A fitted model's guesses for real and hypothetical materials (not first-principles results)

Calculations on the junction between β-Ga<sub>2</sub>O<sub>3</sub> and β-In<sub>0.5</sub>Al<sub>1.5</sub>O<sub>3</sub>, pseudomorphic on β-In<sub>0.5</sub>Ga<sub>1.5</sub>O<sub>3</sub>(001) with an ML model of a dielectric-dependent hybrid+SOC (remark: this method failed a lab check) yield a valence-band edge of β-Ga<sub>2</sub>O<sub>3</sub> above that of β-Al<sub>1.5</sub>In<sub>0.5</sub>O<sub>3</sub> of 0.36 eV.
Calculations on Y<sub>2</sub>Zn<sub>3</sub>Au<sub>4</sub> (space group P-3m1) with ML-r2SCAN yield a compression modulus of 101 GPa.
With ML-r2SCAN, we obtain for Cr and Sc on each other's sites in ScCrInAuSe5 (space group Cm) (charge: 0) a defect formation energy E<sub>form</sub> of a closely spaced antisite pair of -0.16 eV.
Calculations on YHS (space group P4/n) with ML-r2SCAN yield an estimated energy gap of 2.07 eV.